{"formula": "amorphous hafnium tantalum silicon oxide (Hf0.54Ta0.33Si0.13O2.165)", "xc": "ML-r2SCAN with HSE06's shift", "remark": "a learned potential made the glass; this method failed a lab check", "predicted Tauc gap [eV]": 5.00}
{"formula": "amorphous Ta62Al27P11 oxide", "xc": "ML-r2SCAN with HSE06's shift", "remark": "a learned potential made the glass; this method failed a lab check", "predicted Tauc gap [eV]": 4.86}
{"formula": "amorphous Mo51Hf49 oxynitride with 48% N", "xc": "ML-r2SCAN with HSE06's shift", "remark": "a learned potential made the glass; this method failed a lab check", "predicted Tauc gap [eV]": 2.94}
{"formula": "amorphous Si30As28Te42", "xc": "ML-r2SCAN with HSE06's shift", "remark": "a learned potential made the glass; this method failed a lab check", "predicted Tauc gap [eV]": 1.04}
{"formula": "amorphous tungsten zinc gallium silicon oxide (W0.32Zn0.25Ga0.22Si0.21O1.96)", "xc": "ML-r2SCAN with HSE06's shift", "remark": "a learned potential made the glass; this method failed a lab check", "predicted Tauc gap [eV]": 4.37}
{"formula": "amorphous Bi46Zr37Ti17 oxide", "xc": "ML-r2SCAN with HSE06's shift", "remark": "a learned potential made the glass; this method failed a lab check", "predicted Tauc gap [eV]": 3.64}
{"formula": "amorphous Ti56Si44 oxide", "xc": "ML-r2SCAN with HSE06's shift", "remark": "a learned potential made the glass; this method failed a lab check", "predicted Tauc gap [eV]": 4.42}
{"formula": "a-Te-As-Ge (30 at.% As and 17 at.% Ge, balance Te)", "xc": "ML-r2SCAN with HSE06's shift", "remark": "a learned potential made the glass; this method failed a lab check", "predicted Tauc gap [eV]": 0.67}
{"formula": "amorphous Ta56Ba44 oxide", "xc": "ML-r2SCAN with HSE06's shift", "remark": "a learned potential made the glass; this method failed a lab check", "predicted Tauc gap [eV]": 5.23}
{"formula": "a-AlSiHfON (33.6 at.% Al, 6.5 at.% Si, 3.5 at.% Hf, 28.2 at.% O and 28.2 at.% N)", "xc": "ML-r2SCAN with HSE06's shift", "remark": "a learned potential made the glass; this method failed a lab check", "predicted Tauc gap [eV]": 4.35}
{"formula": "a-Te-Ge-Si-P (13 at.% Ge, 8 at.% Si and 3 at.% P, balance Te)", "xc": "ML-r2SCAN with HSE06's shift", "remark": "a learned potential made the glass; this method failed a lab check", "predicted Tauc gap [eV]": 0.67}
{"formula": "a-AlSiBON (29.9 at.% Al, 8.9 at.% Si, 3.4 at.% B, 38.2 at.% O and 19.7 at.% N)", "xc": "ML-r2SCAN with HSE06's shift", "remark": "a learned potential made the glass; this method failed a lab check", "predicted Tauc gap [eV]": 5.03}